Rough figures, taken from calculations and perturbed at random.

We report the approximate r2SCAN migration barrier (within the (0 0 1) plane) for interstitial zinc diffusion in bulk 2H-MoS2 (P6_3/mmc, no. 194, 2+ charge state) as about 0.38 eV.
In the case of interstitial arsenic diffusion in 4H-CSi (P6_3mc, no. 186, 1+ charge state, unpaired electrons: 2) (remark: If the spin changes on the way, to 0 unpaired electrons, the barrier in HSE06 could be as low as 3.06 eV), the migration barrier (within the (0 0 1) plane) from approximate HSE06 is 3.1 eV.
Going by approximate r2SCAN, the migration barrier (in all three dimensions) for interstitial tin diffusion in bixbyite O3Y2 (Ia-3, no. 206, neutral charge state) (remark: The lowest form's or the saddle's largest moves, in the smaller cell and then in HSE06, add up to over 0.8 Å, so HSE06's value is less sure) should be 1.6 eV.
For interstitial zinc diffusion in ordered zinc blende Si0.5Ge0.5 (F-43m, no. 216, 2+ charge state), approximate HSE06 gives the migration barrier (in all three dimensions) as 0.30 eV.
With the approximate HSE06 functional, the migration barrier (in all three dimensions) for interstitial gallium diffusion in bixbyite O3Y2 (Ia-3, no. 206, 3+ charge state) works out to about 1.33 eV.
The approximate r2SCAN data give the migration barrier (along [0 0 1]) for C migration by the interstitial mechanism in HfSiO4 (I41/amd, zircon-type, charge +4) as about 2.2 eV.
The migration barrier (in all three dimensions) obtained with approximate r2SCAN for the manganese–vacancy pair moving on the cobalt sublattice in hcp Co (P6_3/mmc, no. 194) is about 0.64 eV.
The approximate HSE06 prediction for the migration barrier (along [1 0 0]) of interstitial boron diffusion in ordered ferroelectric Hf0.5Zr0.5O2 (Pc, no. 7, 3+ charge state) is 1.0 eV.
The approximate HSE06 functional places the migration barrier (within the (0 0 1) plane) for the calcium–vacancy pair moving on the zinc sublattice in ZnO (zinc oxide) (2- charge state) at 1.4 eV.
Note that the approximate r2SCAN migration barrier (in all three dimensions) for interstitial tin diffusion in bixbyite O3Y2 (Ia-3, no. 206, neutral charge state) (remark: The lowest form's or the saddle's largest moves, in the smaller cell and then in HSE06, add up to over 0.8 Å, so HSE06's value is less sure) is 1.76 eV.
The table lists the approximate r2SCAN migration barrier (along [0 0 1]) for interstitial arsenic diffusion in ordered ferroelectric Hf0.5Zr0.5O2 (Pc, no. 7, 1- charge state) as 0.61 eV.
